According to ML-r²SCAN+rVV10, Lu3CS2 (#15) has an imaginary part of the interband dielectric function at 1 eV of 1.31.

According to ML-r2SCAN meta-GGA, PbTi6S8 (Cm) has an imaginary part of the interband dielectric function at 1 eV of 24.5.

According to ML-r2SCAN meta-GGA, Li3TmNi8 (#160) has an imaginary part of the interband dielectric function at 1 eV of 43.8.

According to ML-r2SCAN meta-GGA, Co6Ag5Ga (Cmmm) has an imaginary part of the interband dielectric function at 1 eV of 36.2.

According to ML-r2SCAN meta-GGA, Sc12Ta3VC12N4 (Imm2) has an imaginary part of the interband dielectric function at 1 eV of 15.3.

At the ML-r2SCAN meta-GGA level, HfNi8 (R3m) shows an imaginary part of the interband dielectric function at 1 eV of 50.8.

At the ML-r2SCAN meta-GGA level, LaGaGe2 (#63) shows an imaginary part of the interband dielectric function at 1 eV of 35.4.

According to ML-r2SCAN meta-GGA, Mn4GaPt3 (#25) has an imaginary part of the interband dielectric function at 1 eV of 29.7.

According to ML-r2SCAN meta-GGA, CaSnTe (#31) has an imaginary part of the interband dielectric function at 1 eV of 8.8.

At the ML-r2SCAN meta-GGA level, YMnZn10Pd8 (#166) shows an imaginary part of the interband dielectric function at 1 eV of 43.0.

According to ML-r2SCAN meta-GGA, Hf6BeGa (P4/mmm) has an imaginary part of the interband dielectric function at 1 eV of 46.3.

At the ML-r2SCAN meta-GGA level, Se2Pd5Au (I4/mmm) shows an imaginary part of the interband dielectric function at 1 eV of 27.6.

At the ML-r2SCAN meta-GGA level, Sr2YMn7Ag3Ge10 (#115) shows an imaginary part of the interband dielectric function at 1 eV of 28.6.

At the ML-r2SCAN meta-GGA level, Zn6Ga4Ag3Pt5 (#33) shows an imaginary part of the interband dielectric function at 1 eV of 41.2.

At the ML-r2SCAN meta-GGA level, AcTi6Ga4B6Au2N2 (#1) shows an imaginary part of the interband dielectric function at 1 eV of 32.0.

According to ML-r²SCAN+rVV10, BaSrY2Te4 (#10) has an imaginary part of the interband dielectric function at 1 eV of 3.10.

At the ML-r2SCAN meta-GGA level, YGaFeSb (#225) shows an imaginary part of the interband dielectric function at 1 eV of 34.2.

According to ML-r2SCAN meta-GGA, CaYPd2 (#38) has an imaginary part of the interband dielectric function at 1 eV of 27.0.

At the ML-r2SCAN meta-GGA level, V6AlGe (P-6m2) shows an imaginary part of the interband dielectric function at 1 eV of 48.1.

According to ML-r2SCAN meta-GGA, Sr6AlIn2Pd3 (#229) has an imaginary part of the interband dielectric function at 1 eV of 22.4.

At the ML-r²SCAN+rVV10 level, Sr2Pd4Bi3In (#115) shows an imaginary part of the interband dielectric function at 1 eV of 27.7.

At the ML-r2SCAN meta-GGA level, Ag3As2O7 (#62) shows an imaginary part of the interband dielectric function at 1 eV of 4.11.

According to ML-r2SCAN meta-GGA, Ag15InGa4 (P4/mmm) has an imaginary part of the interband dielectric function at 1 eV of 24.0.

According to ML-r2SCAN meta-GGA, Mg9In3AgAu2 (#25) has an imaginary part of the interband dielectric function at 1 eV of 49.7.

At the ML-r²SCAN+rVV10 level, TiSn3Bi8 (#148) shows an imaginary part of the interband dielectric function at 1 eV of 69.

According to ML-r2SCAN meta-GGA, Cr3Bi2C (#213) has an imaginary part of the interband dielectric function at 1 eV of 33.8.

According to ML-r2SCAN meta-GGA, Ti3MoC4 (#139) has an imaginary part of the interband dielectric function at 1 eV of 19.8.

According to ML-r2SCAN meta-GGA, TiPd4In3 (#123) has an imaginary part of the interband dielectric function at 1 eV of 29.7.

According to ML-r2SCAN meta-GGA, Mg6Cr2Ag (#71) has an imaginary part of the interband dielectric function at 1 eV of 50.1.

According to ML-r2SCAN meta-GGA, Ti2Ga2Al (#83) has an imaginary part of the interband dielectric function at 1 eV of 31.7.

At the ML-r2SCAN meta-GGA level, TiPdSi (#59) shows an imaginary part of the interband dielectric function at 1 eV of 37.0.

At the ML-r2SCAN meta-GGA level, BrHfAu2 (#123) shows an imaginary part of the interband dielectric function at 1 eV of 10.8.